Provenance: each value below was estimated by a machine-learned model emulating the named method, and none was calculated or measured. Some random noise has been added.

For the binding energy (neutral pair from neutral constituents, energy released on pairing) of a Cr$_{Ge}$-Cu$_{i}$ pair in Ge, ML-estimated HSE yields 2.1 eV.
Method: ML-estimated HSE; property: binding energy (positive if they attract) (between neutral defects); structure: a S–Cd defect pair (S_i–Cd_Si) in diamond cubic Si; value: 1.69 eV.
Here the binding energy (positive if they attract) (between neutral defects) for the Cu<sub>i</sub>-Pd<sub>i</sub> complex in zinc-blende Si<sub>0.5</sub>Ge<sub>0.5</sub> (F-43m, #216, long-range-ordered alloy) is given by ML-estimated HSE as about 0.9 eV.
Going by ML-estimated HSE, the binding energy for neutral defects (positive = bound) for the complex formed by substitutional niobium and substitutional palladium in diamond cubic Si (Fd-3m) should be about 1.9 eV.
For reference, the ML-estimated HSE cluster binding energy (isolated neutral vacancy and dopants minus the neutral cluster) for a single SeN3V defect in α-germanium is 7.90 eV.
Turning to the vacancy–selenium complex (Vac_Si–Se_Si) in zinc-blende Si0.5Ge0.5 (an ordered alloy), the ML-estimated HSE Eb (isolated defects minus complex) for neutral defects amounts to 2.0 eV.
Checked the ML-estimated HSE trap binding energy (last interstitial only, all species neutral, positive if trapped) for diamond cubic Si containing interstitial gold attached to the dopant-decorated vacancy AlV and got 4.8 eV.
For the complex formed when titanium at an interstitial site joins a vacancy whose nearest neighbours include two Al in α-Ge, the interstitial trapping energy (energy before capture minus energy after, neutral charge states throughout) expected from ML-estimated HSE is 2.3 eV.
